Output of a DFT surrogate for known or invented materials (not simulated directly):

Q: What does ML-r2SCAN+U on a learned potential's paths give for vacancy-mediated strontium self-diffusion in orthorhombic SrMnS₂O₈ in Immm (ion charge: 2, path: the easiest)?
A: The migration barrier E_m is 2.41 eV.

Task: estimate the ML-HSE06 on a learned potential's paths result for Ir migration by the interstitial mechanism in BiIr3S6 in P-31c (charge: 1, path: the easiest).
Answer: migration barrier E_m 1.42 eV

Task: estimate the ML-r2SCAN on a learned potential's paths result for O migration by the vacancy mechanism in Sc2(SeO3)3 in Immm (charge: -2, path: the easiest).
Answer: migration barrier E_m 0.60 eV

Q: What does ML-r2SCAN on a learned potential's paths give for Mg migration by the vacancy mechanism in MgSb2 in P21/c (path: the easiest)?
A: The migration barrier E_m is 0.75 eV.

Task: estimate the ML-HSE06 on a learned potential's paths result for Se migration by the interstitial mechanism in Ga4Se3 in Pnnm (path: the easiest).
Answer: migration barrier E_m 0.78 eV

Task: estimate the ML-r2SCAN on a learned potential's paths result for vacancy-mediated osmium self-diffusion in trigonal TlOs₂Sc₃ in P-3m1 (path: the easiest).
Answer: migration barrier E_m 2.57 eV

Q: What does ML-r2SCAN on a learned potential's paths give for vacancy-mediated magnesium self-diffusion in tetragonal MgSiP₂ in I-42d (ion charge: 2, path: the easiest)?
A: The migration barrier E_m is 0.50 eV.

Task: estimate the ML-r2SCAN on a learned potential's paths result for Ru migration by the interstitial mechanism in Ru3PtGa4 in Pmmm (path: the easiest).
Answer: migration barrier E_m 0.84 eV

Q: What does ML-r2SCAN on a learned potential's paths give for aluminum hopping between interstitial positions in tetragonal AlGa₂Ti in P4/mmm (path: the easiest)?
A: The migration barrier E_m is 0.39 eV.

Q: What does ML-HSE06 on a learned potential's paths give for vacancy-mediated terbium self-diffusion in scheelite VTbO₄ (ion charge: 3, path: the easiest)?
A: The migration barrier E_m is 2.91 eV.

Task: estimate the ML-r2SCAN on a learned potential's paths result for Li migration by the interstitial mechanism in LiInSe2 in P-4m2 (charge: 1, path: the easiest).
Answer: migration barrier E_m 0.49 eV

Q: What does ML-r2SCAN on a learned potential's paths give for vacancy-mediated strontium self-diffusion in monoclinic La₂SrB₁₀O₁₉ in C2 (ion charge: 2, path: the easiest)?
A: The migration barrier E_m is 3.47 eV.

Q: What does ML-r2SCAN+rVV10 on a learned potential's paths give for Hf migration by the interstitial mechanism in BaHfS3 in R-3c (charge: 2, path: the easiest)?
A: The migration barrier E_m is 1.40 eV.

Q: What does ML-r2SCAN on a learned potential's paths give for Np migration by the interstitial mechanism in CsNa2NpO5 in Immm (charge: 2, path: the easiest)?
A: The migration barrier E_m is 1.35 eV.

Task: estimate the ML-HSE06 on a learned potential's paths result for zinc hopping between interstitial positions in cubic Fe₂ZnO₄ in Fd-3m (ion charge: 2, path: the easiest).
Answer: migration barrier E_m 0.38 eV

Task: estimate the ML-r2SCAN on a learned potential's paths result for vacancy-mediated oxygen self-diffusion in rhombohedral WIn₆O₁₂ in R-3 (ion charge: -2, path: the easiest).
Answer: migration barrier E_m 0.96 eV

Task: estimate the ML-r2SCAN on a learned potential's paths result for fluorine hopping between interstitial positions in cubic ZnRbF₃ in Pm-3m (ion charge: -1, path: the easiest).
Answer: migration barrier E_m 0.03 eV

Q: What does ML-HSE06 on a learned potential's paths give for vacancy-mediated fluorine self-diffusion in tetragonal SrF₂ in P4₂/mnm (ion charge: -1, path: the easiest)?
A: The migration barrier E_m is 0.24 eV.

Q: What does ML-r2SCAN on a learned potential's paths give for Sc migration by the vacancy mechanism in Sc5Ge3 in P42/mnm (path: the easiest)?
A: The migration barrier E_m is 1.04 eV.

Task: estimate the ML-r2SCAN on a learned potential's paths result for vacancy-mediated indium self-diffusion in monoclinic In₂Al₂SbP₃ in Cc (ion charge: 3, path: the easiest).
Answer: migration barrier E_m 1.32 eV

Q: What does ML-r2SCAN+rVV10 on a learned potential's paths give for Ba migration by the interstitial mechanism in Ba3GeS in Pnma (charge: 2, path: the easiest)?
A: The migration barrier E_m is 0.21 eV.

Task: estimate the ML-r2SCAN on a learned potential's paths result for vacancy-mediated oxygen self-diffusion in rhombohedral InGaO₃ in R32 (ion charge: -2, path: the easiest).
Answer: migration barrier E_m 1.10 eV

Task: estimate the ML-r2SCAN on a learned potential's paths result for vacancy-mediated barium self-diffusion in post-aragonite BaCO₃ (ion charge: 3, path: the easiest).
Answer: migration barrier E_m 1.50 eV

Q: What does ML-r2SCAN on a learned potential's paths give for vacancy-mediated hafnium self-diffusion in tetragonal MoTa₃Hf₃ in P4/mnc (path: the easiest)?
A: The migration barrier E_m is 1.02 eV.